Approximate values from a learned model for known or invented materials

Calculations on HfMnTl2Sn6Te13 (Cmmm) with ML-HSE06 yield a predicted band gap of 0.00 eV. Calculations on La₃GaO₆ (No. 148) with ML-DD-RSH-CAM with spin-orbit coupling yield a predicted band gap of 6.64 eV. Calculations on Ba₅Ti₂N₆ (No. 2) with ML-HSE06 yield a predicted band gap of 2.39 eV. Calculations on Mg₇In₂BiSb₄ (No. 156) with ML-HSE06 yield a predicted band gap of 0.00 eV. With ML-HSE06, we obtain for Hg₃BeTe₄ (No. 215) a predicted band gap of 0.87 eV. Calculations on LiAc₄CoO₈ (No. 65) with ML-HSE06 yield a predicted band gap of 3.32 eV. Calculations on Li₂HgNpSe₂S₂ (No. 7) with ML-HSE06 yield a predicted band gap of 1.88 eV. With ML-GW (G₀W₀@r2SCAN), we obtain for Li₂MgSiSe₄ (No. 31) a predicted band gap of 4.53 eV. With ML-HSE06, we obtain for La6Ta2Sn2O21 (Pm) a predicted band gap of 3.34 eV. Calculations on CsK₂ZnH₅ (No. 140) with ML-HSE06 yield a predicted band gap of 4.14 eV. With ML-HSE06, we obtain for K₄Pd₃In₄ (No. 128) a predicted band gap of 0.00 eV. Calculations on Sr7Zn4Ag2P6 (Pm) with ML-HSE06 yield a predicted band gap of 0.00 eV. With ML-HSE06, we obtain for Ra₂Ba₂O(O₂)₃ (No. 129) a predicted band gap of 3.49 eV. With ML-PBE0, we obtain for BiGeNbO₆ (No. 10) a predicted band gap of 3.99 eV. With ML-HSE06, we obtain for Sr₂FOsO₆ (No. 148) a predicted band gap of 1.68 eV. With ML-HSE06, we obtain for BaAgPuTe₃ (No. 63) a predicted band gap of 1.14 eV. Calculations on Ag₂B₂OS₃ (No. 5) with ML-HSE06 yield a predicted band gap of 2.86 eV. Calculations on YMg2Sn7Se9 (P1) with ML-HSE06 yield a predicted band gap of 0.00 eV. With ML-HSE06, we obtain for La3VO7 (C2221) a predicted band gap of 2.97 eV. Calculations on Ti₁₁MoRe₂Os₂B₁₆ (No. 25) with ML-HSE06 yield a predicted band gap of 0.00 eV. With ML-GW (G₀W₀@r2SCAN), we obtain for PoSbSe (No. 14) a predicted band gap of 0.60 eV. Calculations on Sr4TaBiB2O11 (Aea2) with ML-HSE06 yield a predicted band gap of 4.28 eV. With ML-HSE06, we obtain for Fe₂SnF₆ (No. 12) a predicted band gap of 3.09 eV. Calculations on K₄FeSc₃S₈ (No. 2) with ML-HSE06 yield a predicted band gap of 2.23 eV. Calculations on Sr₂Ga₂SnO₇ (No. 4) with ML-GW (G₀W₀@r2SCAN) yield a predicted band gap of 5.20 eV. Calculations on Zn₄Ru₃O₁₀ (No. 64) with ML-HSE06 yield a predicted band gap of 1.28 eV. Calculations on Bi3OSe3 (P63/m) with ML-HSE06 with spin-orbit coupling yield a predicted band gap of 0.00 eV. With ML-HSE06, we obtain for Ba₃Y₄O₉ (No. 155) a predicted band gap of 4.86 eV. With ML-HSE06, we obtain for K₃Sr₂NpSe₆ (No. 12) a predicted band gap of 1.38 eV. With ML-DD-r2SCANH with spin-orbit coupling, we obtain for AgBi₅V₄O₁₈ (No. 8) a predicted band gap of 3.84 eV. With ML-GW (G₀W₀@r2SCAN), we obtain for SiTa₂O₇ (No. 8) a predicted band gap of 5.19 eV. Calculations on LaH2At (P-3m1) with ML-HSE06 yield a predicted band gap of 2.95 eV.